MgHgTe2 (magnesium mercury telluride) [Pmc2_1], migration of the Mg vacancy, ion charge: 2, path: the easiest | ML-r2SCAN+rVV10 on a learned potential's paths | migration barrier: 0.8 eV
AlFe2LuSr2O7 [Ima2], migration of the Sr vacancy, ion charge: 2, path: the easiest | ML-r2SCAN+U on a learned potential's paths | migration barrier: 1.3 eV
NiTiTe2 (nickel titanium telluride) [P-3m1], Te interstitial migration, path: the easiest | ML-r2SCAN on a learned potential's paths | migration barrier: 0.3 eV
C14H11O4Rb [C2/c], migration of the H vacancy, ion charge: 2, path: the easiest | ML-HSE06 on a learned potential's paths | migration barrier: 0.7 eV
F3Ga12Zn [P4/mmm], Ga interstitial migration, path: the easiest | ML-r2SCAN on a learned potential's paths | migration barrier: 0.3 eV
Hg2Ba3SeO4 [I-4m2], Ba migration by the interstitial mechanism, charge: 2, path: the easiest | ML-r2SCAN+rVV10 on a learned potential's paths | migration barrier: 0.4 eV
NbInSb (niobium indium antimonide) [Fddd], migration of the In vacancy, path: the easiest | ML-r2SCAN on a learned potential's paths | migration barrier: 0.8 eV
Nb5Fe2B6Mo6 [Pm], migration of the Mo vacancy, path: the easiest | ML-r2SCAN on a learned potential's paths | migration barrier: 3.0 eV
Cu2SiO3 [Cc], Cu interstitial migration, ion charge: 1, path: the easiest | ML-r2SCAN on a learned potential's paths | migration barrier: 0.2 eV
CoSn2SiTe4 [I-42m], Sn interstitial migration, ion charge: 1, path: the easiest | ML-r2SCAN on a learned potential's paths | migration barrier: 0.4 eV
InHgS (indium mercury sulfide) [Pnma], migration of the In vacancy, ion charge: 1, path: the easiest | ML-r2SCAN on a learned potential's paths | migration barrier: 0.6 eV
CeYAl2W7 intermetallic [P4mm], migration of the W vacancy, path: the easiest | ML-r2SCAN on a learned potential's paths | migration barrier: 2.3 eV
BaGeTe2 [R3m], migration of the Ba vacancy, ion charge: 2, path: the easiest | ML-r2SCAN+rVV10 on a learned potential's paths | migration barrier: 0.9 eV
CaSnAs2 (calcium tin arsenide) [I-42d], migration of the Ca vacancy, ion charge: 2, path: the easiest | ML-HSE06 on a learned potential's paths | migration barrier: 0.5 eV
PtCd2AlAcO7 [Pbam], migration of the Cd vacancy, ion charge: 3, path: the easiest | ML-HSE06 on a learned potential's paths | migration barrier: 1.1 eV
Ca2Si11H4O22 [P2_1], migration of the O vacancy, ion charge: -2, path: the easiest | ML-r2SCAN on a learned potential's paths | migration barrier: 1.1 eV
CdCON2H4Cl2 [P-1], migration of the Cd vacancy, ion charge: 3, path: the easiest | ML-r2SCAN on a learned potential's paths | migration barrier: 0.9 eV
Ta7Ti4BiO28 [Cm], Ta migration by the interstitial mechanism, charge: 1, path: the easiest | ML-r2SCAN on a learned potential's paths | migration barrier: 2.3 eV
LuZr [P-6m2], Zr migration by the vacancy mechanism, path: the easiest | ML-r2SCAN on a learned potential's paths | migration barrier: 0.9 eV
PdCuAlCs2S3 [Pmn2_1], migration of the Cs vacancy, ion charge: 2, path: the easiest | ML-HSE06 on a learned potential's paths | migration barrier: 0.4 eV
Mn6Al5 intermetallic [Ibam], migration of the Mn vacancy, path: the easiest | ML-r2SCAN on a learned potential's paths | migration barrier: 1.0 eV
K4NaInS4 [I222], K migration by the vacancy mechanism, charge: 2, path: the easiest | ML-HSE06 on a learned potential's paths | migration barrier: 0.4 eV
ScTeS [P-1], migration of the S vacancy, ion charge: -2, path: the easiest | ML-r2SCAN+rVV10 on a learned potential's paths | migration barrier: 1.2 eV
ThNaTe2F [P2_1/m], migration of the Na vacancy, ion charge: 1, path: the easiest | ML-r2SCAN+rVV10 on a learned potential's paths | migration barrier: 0.6 eV
ZrCu3GeIr3Rh [Pnma], Ge migration by the interstitial mechanism, path: the easiest | ML-r2SCAN on a learned potential's paths | migration barrier: 1.0 eV
CaLa6Se8 [Fm-3m], Se migration by the interstitial mechanism, path: the easiest | ML-r2SCAN on a learned potential's paths | migration barrier: 0.7 eV
V2K4O5S2 [P2/c], migration of the O vacancy, ion charge: -2, path: the easiest | ML-HSE06 on a learned potential's paths | migration barrier: 0.6 eV
Ga4Te3 (gallium telluride) [Pnnm], Te interstitial migration, path: the easiest | ML-HSE06 on a learned potential's paths | migration barrier: 0.6 eV
Si8BiAs7 [F-43m], Si interstitial migration, ion charge: 3, path: the easiest | ML-r2SCAN on a learned potential's paths | migration barrier: 0.8 eV
Hf3Zr3N8 [Pnma], N migration by the vacancy mechanism, charge: -3, path: the easiest | ML-HSE06 on a learned potential's paths | migration barrier: 1.5 eV
Ag3SbAsPdSe6 [P2_12_12_1], Se interstitial migration, path: the easiest | ML-r2SCAN+rVV10 on a learned potential's paths | migration barrier: 0.4 eV
NiSnO2 (nickel tin oxide) [R-3m], O interstitial migration, path: the easiest | ML-r2SCAN+U on a learned potential's paths | migration barrier: 0.9 eV